Compound, Space group, Functional, K0 [GPa]
AlIrO₃, P6₃22, ML-r2SCAN, 269
BaNaSr₂Ca₂GeS₅, Amm2, ML-r2SCAN, 44.6
BaLaSiO₃N, P1̄, ML-r2SCAN, 97
CaCdAg, F4̄3m, ML-r2SCAN, 45.5